Machine-learning estimates, not calculations

zinc-blende gallium phosphide, diffusion of interstitial Mn, +3 charge state / ML-estimated r2SCAN meta-GGA / migration barrier 1.12 eV
ZnS (space group F-43m), Sn migration by the interstitial mechanism, zinc-blende, charge +2 / ML-predicted r2SCAN meta-GGA / migration barrier 1.03 eV
rutile tin dioxide, diffusion of interstitial Ge, +4 charge state / estimated r2SCAN meta-GGA / migration barrier 0.59 eV
zinc-blende boron arsenide, diffusion of interstitial Sb, neutral / ML-predicted HSE06 hybrid DFT / migration barrier 1.6 eV
bixbyite scandium oxide, diffusion of interstitial Co, +3 charge state / surrogate r2SCAN meta-GGA / migration barrier 1.88 eV
bixbyite indium oxide, diffusion of interstitial Sr, +2 charge state / surrogate HSE06 hybrid DFT / migration barrier 1.54 eV
corundum alumina, diffusion of interstitial Sb, +3 charge state / estimated r2SCAN meta-GGA / migration barrier 2.87 eV
rhombohedral lanthanum aluminate, diffusion of interstitial Cr, +2 charge state / ML-estimated r2SCAN meta-GGA / migration barrier 1.7 eV